| Formula | Functional | Density [g/cm³] |
|---|---|---|
| amorphous Y53Sb39Ti8 oxynitride with 37% N | an ML model of a learned potential | 5.10 |
| melt-quenched amorphous Te-Ge-Ga (21 at.% Ge and 12 at.% Ga, balance Te) | an ML model of a learned potential | 5.29 |
| amorphous Se57Ta31Al12 oxynitride with 33% N | an ML model of a learned potential | 5.11 |
| melt-quenched amorphous Se-Si-Ga-S (17 at.% Si, 9 at.% Ga and 7 at.% S, balance Se) | an ML model of a learned potential | 3.54 |
| amorphous Si85Sr15 oxide | an ML model of a learned potential | 2.56 |
| amorphous Ta53Si36Al11 oxide | an ML model of a learned potential | 4.74 |
| melt-quenched amorphous Ti17.7Ge17O57.5N7.8 | an ML model of a learned potential | 3.98 |
| melt-quenched amorphous S-Sb-Ta (6 at.% Sb and 3 at.% Ta, balance S) | an ML model of a learned potential | 2.43 |
| melt-quenched amorphous silicon strontium lanthanum oxide (Si0.41Sr0.38La0.21O1.515) | an ML model of a learned potential | 4.20 |
| melt-quenched amorphous aluminum strontium germanium oxide (Al0.58Sr0.27Ge0.15O1.44) | an ML model of a learned potential | 3.46 |
| melt-quenched amorphous lanthanum scandium germanium strontium oxide (La0.64Sc0.21Ge0.1Sr0.05O1.525) | an ML model of a learned potential | 5.35 |
| melt-quenched amorphous Se-Ga (16 at.% Ga, balance Se) | an ML model of a learned potential | 4.28 |
| melt-quenched amorphous lanthanum silicon tantalum oxide (La0.39Si0.33Ta0.28O1.945) | an ML model of a learned potential | 5.60 |
| melt-quenched amorphous Ge-Te-Se (36 at.% Te and 7 at.% Se, balance Ge) | an ML model of a learned potential | 5.20 |
| melt-quenched amorphous Te-Ga-Ge (33 at.% Ga and 27 at.% Ge, balance Te) | an ML model of a learned potential | 5.08 |
| melt-quenched amorphous Si24.1Ti12.4O44.4N19 | an ML model of a learned potential | 3.01 |
| amorphous Si28Se72 | an ML model of a learned potential | 3.16 |
| melt-quenched amorphous aluminum silicon tantalum oxide (Al0.75Si0.16Ta0.09O1.67) | an ML model of a learned potential | 3.41 |
| melt-quenched amorphous S-Se-Ge (25 at.% Se and 18 at.% Ge, balance S) | an ML model of a learned potential | 2.75 |
| amorphous Y36Si35Al29 oxynitride with 24% N | an ML model of a learned potential | 3.79 |
| melt-quenched amorphous silicon scandium tantalum oxide (Si0.57Sc0.29Ta0.14O1.925) | an ML model of a learned potential | 3.37 |
| melt-quenched amorphous Ge-Se-Si (40 at.% Se and 16 at.% Si, balance Ge) | an ML model of a learned potential | 4.23 |
| melt-quenched amorphous Sc-Si-O (cation ratio Sc:Si = 81:19) | an ML model of a learned potential | 3.60 |
| melt-quenched amorphous Si20.1La11.7Al8.5O38.2N21.5 | an ML model of a learned potential | 4.10 |